ML-r²SCAN+rVV10 gives CoZn2GeAs3 (Imm2, No. 44) a net magnetization of 0.002 T.

ML-r²SCAN gives WPdPtGa (C2/m) a transverse elastic wave velocity v_t of 2.18 km/s.

ML-r²SCAN predicts that YFe6Ga5 (Cmmm) has a magnetic moment of 0.137 μB per atom.

ML-r²SCAN+rVV10 with HSE06 band edges predicts that cubic Fe(110) deposited on cubic BP(110) (remark: this method failed a lab check) has a barrier height Φ_Bp of 0.83 eV.

ML-r²SCAN+rVV10 gives cubic Th(100) on top of tetragonal AlGaAs2(001) [zincblende (100)] an interfacial dipole shift of -0.73 eV.

ML-r²SCAN+rVV10 and r²SCAN predicts that InSrSe3 (P-31m) has a frequency of the strongest IR mode of 148 1/cm.

ML-r²SCAN gives AsNb3Se6 (P6_322, No. 182) a modulus of hydrostatic compression of 61 GPa.

ML-HSE06+SOC gives the In0.1875Ga0.8125N–GaSb heterointerface on a (0001) GaN substrate an estimated E_g(GaSb) of 0.554 eV.

ML-r²SCAN with HSE06 band edges gives Tm on Sc's site in ScAl7N8 (Cm) (remark: further charges may be stable; 4f levels left out) an E_CBM - E(+/0) of 4.85 eV.

ML-r²SCAN predicts that Zr5V42ZnFe7Ru3 (P4/mmm, No. 123) has a spin polarization ratio at the Fermi level of -4 %.

ML-r²SCAN+rVV10 and r²SCAN predicts that BaNaB3AsP (P2_1/c, No. 14) has an elastic constant C13 of 23 GPa.

ML-r²SCAN gives Ac2PCl2I (R3m, No. 160) a m_dh* of 4.3 m_e.